Compound, Functional, Remark, Conduction-band edge of the second layer above that of the first layer [eV]
MgTe/GaAs0.1875Sb0.8125 heterostructure on InSb(001), ML-HSE06 with spin–orbit coupling, this method failed a lab check, -1.48